| formula | symmetry | system | method | result |
|---|---|---|---|---|
| Hf2AlSi3 (100) surface | No. 38 | - | ML-r2SCAN | r2SCAN-calculated oxygen adsorption energy ΔE_O -1.76 eV |
| SnRuP (010) surface | No. 62 | - | an ML model of the study of adsorption in HSE06+D4 (starting from r2SCAN's structures) | H* adsorption energy ΔE_ads (hybrid DFT, HSE06+D4) -0.51 eV |
| Ba3RhAg | P21/m | (10-3) surface | ML-RPBE | RPBE adsorption energy of H -0.51 eV |
| Ra4IrO6 (11-20) surface | No. 167 | - | an ML model of the study of adsorption in HSE06 (starting from r2SCAN's structures) | HSE06-calculated hydrogen adsorption energy ΔE_H -1.02 eV |
| Ba2Ag6P5 (101) surface | No. 139 | - | an ML model of the study of adsorption in HSE06+D4 (starting from r2SCAN+rVV10's structures) | S* adsorption energy ΔE_ads (hybrid DFT, HSE06+D4) -1.11 eV |
| Ta6Co6Hg3GeOs2 (100) surface | No. 100 | - | ML-r2SCAN | r2SCAN-calculated hydrogen adsorption energy ΔE_H -0.89 eV |
| CdAs2O6 (cadmium metaarsenate) | No. 162 | (10-11)-oriented surface | ML-RPBE | RPBE adsorption energy of H 0.09 eV |
| Tm2SnTe | R-3m | (10-14) surface | ML-RPBE | RPBE adsorption energy of H 0.25 eV |
| KAu2Cd3 (10-10) surface | No. 191 | - | ML-r2SCAN | adsorption energy of COOH calculated with the r²SCAN functional -0.86 eV |
| La2TeO5 | P21/c | (011) surface | ML-r2SCAN | r2SCAN-calculated hydrogen adsorption energy ΔE_H 0.60 eV |
| Y6VO12 (0001) surface | No. 148 | - | an ML model of the study of adsorption in HSE06+D4 (starting from r2SCAN's structures) | O* adsorption energy ΔE_ads (hybrid DFT, HSE06+D4) 2.70 eV |
| Mg3Zn13 (010) surface | No. 38 | - | an ML model of the study of adsorption in HSE06+D4 (starting from r2SCAN's structures) | CH3 adsorption energy (HSE06+D4) 0.71 eV |
| Al3Cr14Fe28Ge3 | P-1 | (12-1) surface | ML-RPBE | RPBE adsorption energy of CO -1.83 eV |
| Dy2Pt2Au (201) surface | No. 127 | - | ML-RPBE | RPBE adsorption energy of N 0.37 eV |
| Sc8FeIr4Pt | Cm | (001) surface | an ML model of the study of adsorption in HSE06 (starting from r2SCAN's structures) | OH adsorption energy (HSE06) -1.99 eV |
| AgBiRuO4 (10-1) surface | No. 4 | - | ML-RPBE | RPBE adsorption energy of O 1.72 eV |